{"formula": "Ge2O3F", "sg": "Amm2", "case": "at 300 K", "xc": "ML-r2SCAN+U", "lattice contribution to thermal conductivity in the isotopically pure limit [W/mK]": 6.0}
{"formula": "C4H4N2OS", "sg": "No. 14", "xc": "ML-DFT-r2SCAN", "valence-band hole effective mass [m0]": 5.6}
{"formula": "amorphous Al22Se40Y38", "xc": "ML-r2SCAN+rVV10", "remark": "a learned potential made the glass", "mass density (ρ) [g cm⁻³]": 4.67}
{"formula": "Er2MoO5", "sg": "No. 62", "xc": "ML-r2SCAN+U", "remark": "without LO-TO splitting", "highest-frequency Γ mode without LO–TO splitting [cm⁻¹]": 739}
{"formula": "Mg3Ge2O7", "sg": "Cmc21", "case": "(100) surface, from the bulk band edges", "xc": "ML-DFT-r2SCAN", "E_vac − E_VBM [eV]": 6.43}
{"formula": "Fm-3m LiI(100) on P63mc AlN(11-20)", "xc": "ML-r2SCAN+rVV10", "remark": "this method failed a lab check", "W_sep [J m⁻²]": 0.79}
{"formula": "KCaBO3", "sg": "C2/m", "case": "(010) surface, from the bulk band edges", "xc": "ML-DFT-HSE06", "E_vac − E_VBM [eV]": 5.15}
{"formula": "gallium nitride–a-Y0.6Hf0.4O1.7 interface", "xc": "ML-r2SCAN with hybrid band edges", "remark": "a learned potential made the glass; this method failed a lab check", "conduction band step from GaN to Y0.6Hf0.4O1.7 [eV]": 1.62}
{"formula": "TiPtTeO6", "sg": "C2/c", "xc": "ML-DFT-HSE06", "predicted VBM–CBM gap [eV]": 2.13}
{"formula": "TlCu3S2", "sg": "Pbcn", "xc": "ML-DFT-r2SCAN", "valence-band hole effective mass [m0]": 0.87}
{"formula": "TlMnSnS3", "sg": "No. 63", "xc": "ML-DFT-r2SCAN", "predicted VBM–CBM gap [eV]": 0.00}
{"formula": "Ni3La4", "sg": "No. 166", "case": "Ni_La–La_Ni double antisite, charge: 0", "xc": "ML-r2SCAN+rVV10", "formation energy of a close antisite pair [eV]": 3.59}